Properties predicted by machine learning.

InAs/Al0.6875Ga0.3125As0.875P0.125, coherently strained to (001)-oriented InP / ML-HSE06 + spin-orbit coupling (remark: this method failed a lab check) / electron barrier from the first layer into the second 0.8 eV
cubic CuNi2Sn4 [Fd-3m], neutral Sn vacancy, Sn-rich / ML-DFT-r2SCAN / formation energy 1.3 eV
Mg3O2S [Cmcm], interstitial Mg / ML-DFT-HSE06 (remark: further charges may be stable) / transition level above valence band (+1/0) 4.5 eV
Pd5Pt4In [Cmmm], (010) surface / ML-DFT-r2SCAN / work function 5.1 eV
Ba5Ca4Mg9InGa5 [C2] / ML-DFT-r2SCAN / formation energy -0.3 eV per atom
tetragonal AgPt3Si4Sr2 [P-4m2] / ML-DFT-r2SCAN / bulk modulus 116 GPa
monoclinic Ba2O7V2Zn2 [C2/m] / ML-DFT-r2SCAN (remark: without LO-TO splitting) / highest zone-center phonon 717 cm⁻¹
Cu3Au(111) coating on Nb2C(0001) (anti-CdI2 type) / ML-r2SCAN+rVV10 (remark: this method failed a lab check) / work of separation 4.1 J/m²
hexagonal AgPSr [P6_3/mmc], Dy on the Ag site / ML-r2SCAN with HSE06 band edges (remark: further charges may be stable; 4f levels left out) / transition level above valence band (+1/0) 0.7 eV
amorphous As26Ge11Se6Si22Te35 / ML-r2SCAN+D3 (remark: a learned potential made the glass) / predicted gap without tail states 1.3 eV
Sr(111) coating on YVO4(100) (zircon type) / ML-r2SCAN+rVV10 (remark: this method failed a lab check) / work of separation 1.3 J/m²
cubic AlMgSr2 [Fm-3m] / ML-DFT-r2SCAN / plasma frequency 4.1 eV